Machine-learning estimates, not calculations

ferroelectric orthorhombic HfO2, defect pair of carbon at the oxygen position and lutetium at the hafnium position; surrogate HSE06 (remark: shallow levels aren't counted); transition level above valence band (+3/+2): 3.01 eV
4H-SiC (P6_3mc, No. 186), defect pair of sulfur at the silicon position and a lithium interstitial defect; ML-HSE06 (remark: shallow levels aren't counted); transition level above valence band (+1/0): 2.89 eV
cubic Y2O3 (Ia-3, No. 206), defect pair of calcium at the yttrium position and magnesium at the yttrium position; ML-estimated HSE06 (remark: shallow levels aren't counted); transition level above valence band (-1/-2): 1.33 eV
aluminum nitride (AlN), defect pair of iron at the aluminum position and gallium at the aluminum position; surrogate HSE06 (remark: shallow levels aren't counted); transition level above valence band (+1/0): 0.44 eV